Approximate values from a learned model (not calculations):

With ML-r2SCAN with HSE06 band edges, we obtain for the BP(001)–TiPt$_3$ interface (remark: this method failed a lab check) an E$_c$ − E$_F$ at the interface of 1.23 eV. With ML-r²SCAN, we obtain for a film of YTl on amorphous HfO$_2$ (remark: a learned potential made the glass) a work of separation W$_{sep}$ without relaxation of 2.77 J m-2. With ML-HSE, we obtain for Na$_{12}$RuNb$_3$O$_{28}$ (space group P2) a predicted E$_g$ of 2.28 eV. Calculations on a-Al–S (26 at.% Al and 74 at.% S) with ML-r2SCAN with HSE06's shift (remark: a learned potential made the glass; this method failed a lab check) yield a predicted optical band gap (Tauc) of 2.70 eV. Calculations on Au-doped Ta at 600 K with ML-r²SCAN yield a Gibbs energy of GB segregation of -0.55 eV. Calculations on Cs$_2$KBiCl$_6$ (space group P2$_1$/c) with ML-HSE yield a predicted E$_g$ of 5.04 eV. Calculations on LiGeO2F (space group Pm) with ML-r²SCAN yield a modulus of elasticity in shear of 94 GPa. Calculations on the 6H-SiC(0001)–V$_3$Rh interface with ML-r²SCAN yield a γ$_{int}$ of 1.74 J m-2. With ML-r²SCAN, we obtain for a film of crystalline Ni$_3$ScC$_4$ on amorphous HfO$_2$ (remark: a learned potential made the glass) a work of separation W$_{sep}$ without relaxation of 2.45 J m-2. With ML-r²SCAN, we obtain for the (12$\bar{3}$1) face of CaHg$_4$Cd (space group P$\bar{6}$) a specific surface energy of 0.47 J m-2. Calculations on ZrRuSi on CdZnTe2(001) with ML-r²SCAN yield a γ$_{int}$ of 0.72 J m-2. Calculations on Be2W3O8 (space group P63mc) with ML-r²SCAN yield an ε$_{inf}$ of 6.00. With ML-r2SCAN+rVV10 with HSE06 band edges, we obtain for a hexagonal MoS$_2$(0001)/cubic GaAs(111)B heterostructure, fit 3 a valence band offset E$_v$(MoS$_2$) − E$_v$(GaAs) of -0.96 eV. With ML-r²SCAN, we obtain for a-SiO$_2$/a-HfO$_2$ (oxide layer: 75% Cs + 25% Al) (remark: a learned potential made the glass; this method failed a lab check; the HfO2 is largely crystalline) a shift in threshold voltage of -1.750 V. Calculations on the (011) surface of C14H26NiO6 (space group P-1) (from the bulk band edges) with ML-r2SCAN+rVV10 yield a valence band maximum below the vacuum level of 4.38 eV. With ML-r²SCAN, we obtain for a-SiO$_2$/a-HfO$_2$ (oxide layer: 75% Ce + 25% Y) (remark: a learned potential made the glass; this method failed a lab check; the HfO2 is largely crystalline) a shift in threshold voltage of -0.459 V. With ML-r2SCAN+rVV10 with HSE06 band edges, we obtain for a tetragonal SnO$_2$(100)/tetragonal CuGaSe$_2$(110) heterostructure a valence band offset E$_v$(SnO$_2$) − E$_v$(CuGaSe$_2$) of -2.81 eV. Calculations on the trigonal Ge$_2$Sb$_2$Te$_5$(0001)/cubic Zr(110) interface with ML-r2SCAN+rVV10 (remark: this method failed a lab check) yield a W$_{sep}$ of 2.32 J m-2. With ML-r²SCAN, we obtain for Nd$_2$W$_2$O$_9$ (space group P2$_1$/c) an effective mass of a hole (m*$_h$) of 5.9 m0. With ML-r2SCAN+rVV10 on a learned potential's paths, we obtain for Mg migration by the vacancy mechanism in Mg2SeS (space group P3m1) (charge: 2, path: the easiest) a migration barrier of 0.76 eV. With ML-r2SCAN with HSE06 band edges, we obtain for interstitial W in Y2WO6 (space group P42/mnm) (remark: further charges may be stable) a charge-state transition level (0/+1) referenced to the VBM of 3.63 eV. Calculations on Mo(110) on CaCO3(10−14) (calcite structure) with ML-r2SCAN+rVV10 (remark: this method failed a lab check) yield a W$_{sep}$ of 0.86 J m-2. Calculations on a-Si$_{0.37}$Ge$_{0.36}$B$_{0.15}$Hf$_{0.12}$O$_x$ with ML-r2SCAN+rVV10 (remark: a learned potential made the glass) yield a mass density of 3.45 g/cc. With ML-r2SCAN with HSE06 band edges, we obtain for the SiGe(110)–CrB interface (remark: this method failed a lab check) an E$_c$ − E$_F$ at the interface of 0.62 eV. Calculations on the (110) face of Th$_4$GaGe$_3$ (space group Pmm2) with ML-r²SCAN yield a specific surface energy of 1.19 J m-2. With ML-r²SCAN, we obtain for CsBe$_2$GaF$_8$ (space group P$\bar{6}$) an ε(0) of 5.04. Calculations on Mn in Cu at 500 K with ML-r²SCAN yield a Gibbs energy of GB segregation of -0.24 eV. With ML-HSE, we obtain for AsHf17Ti6O48 (space group Cm) a predicted E$_g$ of 2.36 eV. Calculations on the GaN(10$\bar{1}$0)–LaH$_2$ interface with ML-r²SCAN yield a γ$_{int}$ of 0.41 J m-2. With ML-r²SCAN, we obtain for a-La$_{0.5}$Bi$_{0.4}$Hf$_{0.1}$O$_x$ (remark: a learned potential made the glass) a static dielectric constant ε$_0$ of 23.3. With ML-HSE, we obtain for NbTeSeBr$_2$ (space group P$\bar{1}$) a predicted E$_g$ of 1.54 eV. With ML-HSE06+SOC, we obtain for In0.5625Al0.4375As0.625P0.375/Cd0.5625Mg0.4375S0.75Se0.25 on In0.25Al0.75As(001) (remark: this method failed a lab check) a conduction band offset E$_c$(Cd$_{0.5625}$Mg$_{0.4375}$S$_{0.75}$Se$_{0.25}$) − E$_c$(In$_{0.5625}$Al$_{0.4375}$As$_{0.625}$P$_{0.375}$) of -0.31 eV.